Estimates, from a fitted model

# ML-estimated effective mass [m₀]; ML-estimated Youngs modulus [GPa]; ML-estimated characteristic Debye temperature [kelvin]; ML-estimated melting temperature [kelvins]; ML-estimated formation enthalpy [eV/atom]
Cr6Zn3Rb2TeSe14: 1.08, 59, 217, 1291, -0.81
YS2: 0.487, 107, 349, 1764, -2.00
Mg9LaN7: 0.308, 197, 653, 1853, -0.99
AlSi: 0.314, 117, 504, 956, 0.00
Ba1.324Sr0.4H2.447Cl: 0.65, 52, 262, 1120, -1.31
LaSeCl: 0.63, 76, 261, 1585, -2.50
YMg3P3: 0.55, 106, 443, 1758, -1.08
S3F2: 2.47, 13.9, 179, 296, -0.80
Al2MgSe4: 0.319, 58, 265, 1368, -1.24
ZrF3: 1.45, 68, 310, 1153, -3.64
Zr0.7Sc0.3O1.9174 (P42/nmc, #137): 1.58, 217, 553, 2430, -3.80
InCuSe0.1S1.9: 0.134, 68, 271, 1303, -0.61
TbAg3Ge2O7: 0.426, 69, 269, 1307, -1.70
Cd1.45In1.1Sn0.45Se0.2O3.8: 0.190, 130, 344, 1619, -1.64
K0.05Rb0.95PrS2 (R-3m, #166): 0.59, 62, 254, 1766, -2.10
Cd1.45Dy0.11In0.99Sn0.45O4: 0.210, 138, 364, 1707, -1.75
CsEr4GaS8: 0.72, 73, 249, 1676, -2.04
Sr0.029Cd1.421In1.1Sn0.45O4: 0.203, 142, 368, 1688, -1.70
GeSbRu3Br10: 2.98, 23.4, 142, 627, -0.56
GaSbS3: 0.65, 39.7, 221, 919, -0.57
Al2Sc6Sr7O19: 0.92, 165, 490, 2089, -3.58
Pb0.94Sr0.06Te: 0.062, 59, 169, 1202, -0.43
Y0.8Er0.3Cd1.45Sn0.45O4: 0.345, 147, 387, 1808, -2.47
Cd2Si: 0.155, 83, 273, 854, 0.02
CuKSb: 0.287, 42.1, 219, 907, -0.29
Zr0.55Y0.45O1.909: 0.83, 233, 585, 2551, -3.83
MgSr2As2: 0.331, 66, 269, 1536, -1.19
DySeI (Pmmn, #59): 0.77, 34.7, 153, 1565, -1.90
GeC: 0.376, 368, 741, 2030, 0.12
Cd1.45In1.1Sn0.405Ti0.045O4: 0.206, 139, 364, 1660, -1.70
PtSe3: 0.317, 68, 212, 1041, -0.31